Surrogate-model predictions

Calculations on a complex of substitutional chlorine on the oxygen sublattice and germanium on the yttrium site in bixbyite Y2O3 with estimated HSE06 yield a pair binding energy (Cl_O(0) + Ge_Y(-1) → Cl_O–Ge_Y(-1)) of 1.59 eV.
With ML-predicted HSE06, we obtain for a chlorine atom occupying an oxygen site next to a Na_i interstitial in bixbyite In2O3 a binding energy of the pair in charge state +2 of -0.29 eV.
With ML-estimated HSE06, we obtain for a complex of S substituting for N and Sc at a B site in hexagonal BN a binding energy (Fermi level at mid-gap) of 0.41 eV.
Calculations on Re on Zn's site next to Sn on In's site in crystalline InGaZnO4, with Ga and Zn ordered in rows with surrogate HSE06 yield a fixed-charge binding energy (q = +3) of -0.63 eV.
Calculations on the first-neighbour pair formed by an empty Zn lattice site and Ge substituting for Zn in zinc-blende ZnS with ML-predicted HSE06 yield a binding energy with pair and constituents neutral of 3.59 eV.
With surrogate HSE06, we obtain for a complex of a Hf_Ga substitution and an iron atom at an interstitial site in beta-Ga2O3 (space group C2/m) a binding energy for E_F pinned at the host's own trapped hole's level of -2.26 eV.
Calculations on Se on O's site next to Ti on Hf's site in baddeleyite-type HfO2 with estimated HSE06 yield a binding energy when E_F lies at the conduction band's bottom of 0.7 eV.
With ML-HSE06, we obtain for substitutional I on the O site paired with the C_Si substitutional defect at nearest-neighbour distance in low quartz (SiO2) a binding energy (positive if they attract) (C_Si(+1) + I_O(+1) → C_Si–I_O(+2)) of 1.43 eV.
Calculations on a nearest-neighbor pair of a Co interstitial and a vacant P site in zinc-blende InP with ML-predicted HSE06 yield a binding energy (positive if they attract) (Fermi level at mid-gap) of 0.49 eV.
Calculations on a nearest-neighbor pair of the O vacancy and Li substituting for Al in α-Al2O3 with estimated HSE06 yield a binding energy for all-neutral constituents of 7.49 eV.
Calculations on a complex of carbon replacing a zinc atom and an extra, interstitial hydrogen atom in wurtzite ZnO (space group P63mc) with ML-HSE06 yield a neutral-state association energy of 1.8 eV.
Calculations on an interstitial C atom with the La_Sr substitutional defect as its nearest neighbour in tetragonal SrTiO3 (space group I4/mcm) with ML-HSE06 yield a fixed-charge binding energy (q = +3) of 0.01 eV.
With estimated HSE06, we obtain for a nearest-neighbor pair of a Ni_i interstitial and interstitial nitrogen in zinc-blende ZnSe (space group F-43m) a binding energy of the pair in charge state -1 of 0.56 eV.
With ML-HSE06, we obtain for the 1NN complex of substitutional La on the Zr site with a single S atom replacing O in monoclinic ZrO2 a pair binding energy for a Fermi level at mid-gap of 0.35 eV.
With ML-predicted HSE06, we obtain for Si on the O site beside N on the O site in hexagonal La2O3 a fixed-charge binding energy for N_O(-1) + Si_O(+2) → N_O–Si_O(+1) of 2 eV.
Calculations on a Lu_Si substitution paired with an oxygen atom occupying a carbon site in 3C-SiC with ML-estimated HSE06 yield a binding energy for all-neutral constituents of 3.93 eV.
With estimated HSE06, we obtain for the nearest-neighbour configuration of Zn substituting for Al and the Zr-on-Al substitution in wurtzite AlN a complex binding energy with E_F at the conduction band's bottom of -0.17 eV.
With ML-estimated HSE06, we obtain for a nearest-neighbor pair of a Zr atom occupying a Sn site and W replacing a Sn atom in litharge-type SnO a fixed-charge binding energy for W_Sn(+1) + Zr_Sn(0) → W_Sn–Zr_Sn(+1) of 0.06 eV.
Calculations on Ga substituting for In adjacent to an interstitial Ni atom in CuAu-I ordered InGaAs2 (space group P-4m2) (an ordered alloy) with ML-HSE06 yield a binding energy (positive if they attract) (Ga_In(0) + Ni_i(0) → Ga_In–Ni_i(0)) of 0.2 eV.
With ML-HSE06, we obtain for the first-neighbour pair formed by substitutional Li on the Zr site and Y at a site normally held by Hf in Hf0.5Zr0.5O2 in hafnia's polar orthorhombic form, with Hf and Zr in alternate (001) planes a fixed-charge binding energy (q = -2) of 0.32 eV.
Calculations on the Si_As-F_i complex in zinc-blende GaAs with ML-estimated HSE06 yield a pair binding energy at total charge -2 of -0.26 eV.
Calculations on Cd replacing a Ga atom next to Zn substituting for Ga in wurtzite GaN with ML-predicted HSE06 yield a binding energy for Cd_Ga(0) + Zn_Ga(0) → Cd_Ga–Zn_Ga(0) of 0.36 eV.
With ML-estimated HSE06, we obtain for interstitial N beside a F atom occupying an O site in rock-salt MgO a neutral complex dissociation energy of 4.44 eV.
Calculations on the Cd-on-Ge substitution and Na occupying one Ge site side by side in tetragonal GeO2 with ML-predicted HSE06 yield a binding energy in the neutral charge state of 1.45 eV.
With ML-predicted HSE06, we obtain for substitutional Sc on the Ti sublattice next to an O interstitial in anatase TiO2 (space group I41/amd) a binding energy associated with Sc_Ti(0) + O_i(+2) → Sc_Ti–O_i(+2) of 0.47 eV.
With estimated HSE06, we obtain for an extra H atom between lattice sites paired with substitutional Mo on the Ga site at nearest-neighbour distance in zinc-blende GaSb a binding energy of the complex formed via Mo_Ga(+1) + H_i(+1) → Mo_Ga–H_i(+2) of 0.05 eV.
Calculations on a complex of Al at a site normally held by B and B at an interstitial site at nearest-neighbour separation in zinc-blende BAs with surrogate HSE06 yield a neutral binding energy of 0.24 eV.
Calculations on a complex of Lu at a Si site and Pd on the Si site in diamond cubic Si (space group Fd-3m) with surrogate HSE06 yield a complex binding energy with E_F at mid-gap of 1.15 eV.
With surrogate HSE06, we obtain for a single Re atom replacing Ge as a nearest neighbour of Sn at a site normally held by Ge in SiGe, ordered as zinc blende (the real alloy is random) a charge-conserving binding energy for Re_Ge(+3) + Sn_Ge(0) → Re_Ge–Sn_Ge(+3) of -0.05 eV.
With estimated HSE06, we obtain for the nearest-neighbour configuration of the Mo-on-Ga substitution and the N interstitial in zinc-blende GaP a binding energy of the -2 complex of 0.26 eV.
Calculations on a single Cr interstitial with one C atom in an interstitial position as its nearest neighbour in diamond with ML-predicted HSE06 yield a binding energy (positive if they attract) (between neutral defects) of 5.87 eV.
With ML-predicted HSE06, we obtain for Sr on the Si sublattice immediately neighbouring S on the O sublattice in orthorhombic Si2N2O a complex binding energy for total charge +2 of 3.39 eV.